At the ML-r²SCAN+rVV10 with HSE06 band edges level, a substitutional Sb impurity at the Te site in BaTe3 (space group P-42_1m) (in the growth that favours it most) (remark: further charges may be stable) shows a formation energy with Fermi level in mid gap of 0.7 eV.
According to ML-r²SCAN with HSE06 band edges, a native Ga interstitial in GaInF6 (space group R-3) (in the growth that favours it most) (remark: further charges may be stable) has a formation energy with Fermi level in mid gap of -1.6 eV.
According to ML-r²SCAN with HSE06 band edges, a substitutional Mg impurity at the Li site in Li4TaNb3O12 (space group R3) (in the growth that favours it most) (remark: further charges may be stable) has a formation energy with Fermi level in mid gap of -1.4 eV.
At the ML-r²SCAN+rVV10 with HSE06 band edges level, Te on Ge's site in Al2GeTe (space group I-42d) (in the growth that favours it most) (remark: further charges may be stable) shows a formation energy with Fermi level in mid gap of 0.9 eV.
According to ML-r²SCAN with HSE06 band edges, Tl on Cd's site in Ca2CdTeO6 (space group P21/c) (in the growth that favours it most) (remark: further charges may be stable) has a formation energy with Fermi level in mid gap of -0.1 eV.
According to ML-r²SCAN+rVV10 with HSE06 band edges, a Zn vacancy in ZnCd2Se3 (space group Cmc2_1) (in the growth that favours it most) (remark: further charges may be stable) has a formation energy with Fermi level in mid gap of 1.5 eV.
According to ML-r²SCAN with HSE06 band edges, Mg on Sc's site in Sc2WO6 (space group P42/mnm) (in the growth that favours it most) (remark: further charges may be stable) has a formation energy with Fermi level in mid gap of 0.3 eV.
At the ML-r²SCAN with HSE06 band edges level, a native O interstitial in BaCa(SiO3)2 (space group R-3c) (in the growth that favours it most) (remark: further charges may be stable) shows a formation energy with Fermi level in mid gap of 1.9 eV.
At the ML-r²SCAN+rVV10 with HSE06 band edges level, a Ni vacancy in NiSiS (space group P2_13) (in the growth that favours it most) (remark: further charges may be stable) shows a formation energy with Fermi level in mid gap of 2.2 eV.
According to an ML model of the study of a defect (r²SCAN+rVV10, against HSE06's band edges), a substitutional vanadium impurity at the Mo site in trigonal HfMo2O8 (space group P-31c) (remark: further charges may be stable) has a defect's formation energy in mid-gap, under the growth that favours it of 1.6 eV.
According to ML-r²SCAN with HSE06 band edges, a substitutional Te impurity at the O site in ScAg2I3O7 (space group P2) (in the growth that favours it most) (remark: further charges may be stable) has a formation energy with Fermi level in mid gap of 4.2 eV.
At the ML-r²SCAN with HSE06 band edges level, a native O interstitial in LaNb3O9 (space group Pnma) (in the growth that favours it most) (remark: further charges may be stable) shows a formation energy with Fermi level in mid gap of 1.9 eV.
According to an ML model of the study of a defect (r²SCAN+rVV10, against HSE06's band edges), a substitutional Sn impurity at the As site in Sb3AsS6 (space group Pmc2_1) (remark: further charges may be stable) has a defect's formation energy in mid-gap, under the growth that favours it of 0.3 eV.
According to ML-r²SCAN+rVV10 with HSE06 band edges, Mo on Te's site in Nb2CuTeMoO11 (space group P1) (in the growth that favours it most) (remark: further charges may be stable) has a formation energy with Fermi level in mid gap of 0.8 eV.
According to ML-r²SCAN with HSE06 band edges, a substitutional S impurity at the Se site in SeO2 (space group C2/m) (in the growth that favours it most) (remark: further charges may be stable) has a formation energy with Fermi level in mid gap of 0.4 eV.
At the ML-r²SCAN+rVV10 with HSE06 band edges level, a Hf vacancy in HfGeS3 (space group Pnma) (in the growth that favours it most) (remark: further charges may be stable) shows a formation energy with Fermi level in mid gap of 2.6 eV.
At the ML model of the study of a defect (r²SCAN, against HSE06's band edges) level, F on S's site in Ag2SnSiS4 (space group I-42m) (remark: further charges may be stable) shows a defect's formation energy in mid-gap, under the growth that favours it of 1.0 eV.
At the ML-r²SCAN with HSE06 band edges level, a substitutional As impurity at the Se site in Ag3PSe4 (space group Pmn2_1) (in the growth that favours it most) (remark: further charges may be stable) shows a formation energy with Fermi level in mid gap of 1.1 eV.
At the ML-r²SCAN with HSE06 band edges level, a Sb vacancy in BaCaSbF (space group P4/nmm) (in the growth that favours it most) (remark: further charges may be stable) shows a formation energy with Fermi level in mid gap of 0.5 eV.
At the ML-r²SCAN with HSE06 band edges level, a substitutional Mn impurity at the Tm site in TmAlO3 perovskite (in the growth that favours it most) (remark: further charges may be stable) shows a formation energy with Fermi level in mid gap of 0.5 eV.
At the ML-r²SCAN+rVV10 with HSE06 band edges level, a substitutional Li impurity at the Zn site in CdZn3Se4 (space group P-4m2) (in the growth that favours it most) (remark: further charges may be stable) shows a formation energy with Fermi level in mid gap of 0.0 eV.
At the ML model of the study of a defect (r²SCAN+rVV10, against HSE06's band edges, with one trapped carrier's self-interaction removed) level, a substitutional Ca impurity at the Y site in BaY2PdO5 (space group P4/mbm) (remark: further charges may be stable) shows a defect's formation energy in mid-gap, under the growth that favours it of -0.5 eV.
According to ML-r²SCAN with HSE06 band edges, a Ta vacancy in TaSeN (space group P2_1/c) (in the growth that favours it most) (remark: further charges may be stable) has a formation energy with Fermi level in mid gap of 5.3 eV.
According to ML-r²SCAN with HSE06 band edges, a substitutional Ga impurity at the Ti site in Tb2Ti2O5S2 (space group I4/mmm) (in the growth that favours it most) (remark: further charges may be stable) has a formation energy with Fermi level in mid gap of 0.6 eV.
At the ML-r²SCAN+rVV10 with HSE06 band edges level, a Se antisite on the Zn site in MgZnSe2 (space group Cm) (in the growth that favours it most) (remark: further charges may be stable) shows a formation energy with Fermi level in mid gap of 1.8 eV.
At the ML-r²SCAN with HSE06 band edges level, O on N's site in GdAl35N36 (space group P3m1) (in the growth that favours it most) (remark: further charges may be stable) shows a formation energy with Fermi level in mid gap of -0.1 eV.
At the ML-r²SCAN with HSE06 band edges level, a substitutional Nb impurity at the Sn site in In4Sn3O12 (space group P1) (in the growth that favours it most) (remark: further charges may be stable) shows a formation energy with Fermi level in mid gap of -1.3 eV.
At the ML model of the study of a defect (r²SCAN, against HSE06's band edges, with one trapped carrier's self-interaction removed) level, a substitutional Fe impurity at the Nb site in BiNbO4 (space group I4_1/amd) (remark: further charges may be stable) shows a defect's formation energy in mid-gap, under the growth that favours it of 0.3 eV.
At the ML-r²SCAN with HSE06 band edges level, a substitutional F impurity at the S site in BeS (space group F-43m) (in the growth that favours it most) (remark: further charges may be stable) shows a formation energy with Fermi level in mid gap of 1.5 eV.
According to ML-r²SCAN with HSE06 band edges, a N vacancy in B7O3N5 (space group R3m) (in the growth that favours it most) (remark: further charges may be stable) has a formation energy with Fermi level in mid gap of 3.9 eV.
At the ML model of the study of a defect (r²SCAN, against HSE06's band edges, with one trapped carrier's self-interaction removed) level, interstitial Cu in Y3TaO7 (space group C2221) (remark: further charges may be stable) shows a defect's formation energy in mid-gap, under the growth that favours it of 1.7 eV.
According to ML-r²SCAN with HSE06 band edges, a substitutional As impurity at the Zr site in Ba3ZrSe5 (space group P4/nmm) (in the growth that favours it most) (remark: further charges may be stable) has a formation energy with Fermi level in mid gap of 0.9 eV.